{"compound": "Sr2Cu3Pd2", "space_group": "C2/m", "method": "ML-DFT-r2SCAN", "interband ε2 (0.5 eV)": 56}
{"compound": "BaCo2Sn2O8", "space_group": "R-3, rhombohedral", "method": "ML-r2SCAN+U", "predicted gap slope with log volume [eV]": -0.18}
{"compound": "Hf15Zn4Cr8Co3", "space_group": "Pmmm, orthorhombic", "method": "ML-DFT-r2SCAN", "bulk over shear modulus": 1.75}
{"compound": "CaSn(SeO4)2", "space_group": "P-3m1, trigonal", "method": "ML-DFT-r2SCAN", "electron density of states mass [m_e]": 1.28}